Approximate values: calculated results with some random noise added.

In the approximate DFT-r2SCAN description of the O-on-As substitutional defect at the interface of AlAs on (001)-oriented GaAs (at a coverage of 1.56 × 10¹⁴ atoms cm⁻²) (remark: a nearly equal site gives another shift), the ΔE_seg (AlAs bulk → interface) is about 0.0 eV.
Based on approximate DFT-HSE06, the segregation energy from bulk Ge for the GaAs/Ge(110) heterojunction with Br incorporated interstitially at the interface (at a coverage of 1.46 × 10¹⁴ atoms cm⁻²) (remark: another sort of site lies lower) is estimated at -0.30 eV.
Estimated ΔE_seg (Si₀.₅Ge₀.₅ bulk → interface) for H as an interstitial at the interface of Si0.5Ge0.5 on Si(001) (1.69×10¹⁴ per cm²) (remark: the alloy is an ordered stand-in) (approximate DFT-HSE06): -0.06 eV.
For the GaAs/Ge(001) heterojunction with Li incorporated interstitially at the interface (at a coverage of 0.78 × 10¹⁴ atoms cm⁻²), the ΔE_seg (GaAs bulk → interface) expected from approximate DFT-r2SCAN is -0.26 eV.
Approximate DFT-HSE06 | N replacing Ge or Si at the interface between Si₀.₅Ge₀.₅ and the Si(110) substrate (at a coverage of 1.19 × 10¹⁴ atoms cm⁻²) (remark: another sort of site lies lower; the alloy is an ordered stand-in) | segregation energy from bulk Si | -0.07 eV
Note on O in place of As or P at the interface of In0.5Ga0.5P on GaAs(001) (1.56×10¹⁴ per cm²): ΔE_seg (In₀.₅Ga₀.₅P bulk → interface) with approximate DFT-r2SCAN is -0.02 eV.
Note on Br in an interfacial interstitial site of the Ge-on-Si(001) heterostructure (at a coverage of 0.84 × 10¹⁴ atoms cm⁻²): segregation energy from bulk Ge with approximate DFT-r2SCAN is -0.02 eV.
Approximate DFT-r2SCAN predicts the segregation energy from bulk Ge for P substituting for Ge or Si at the interface of Ge grown on Si₀.₂₅Ge₀.₇₅(001) (at a coverage of 1.59 × 10¹⁴ atoms cm⁻²) (remark: the alloy is an ordered stand-in) to be about -0.13 eV.
Result for O in place of As or P at the interface of In0.5Ga0.5P on GaAs(001) (1.56×10¹⁴ per cm²), approximate DFT-r2SCAN level, ΔE_seg (In₀.₅Ga₀.₅P bulk → interface): 0.0 eV.
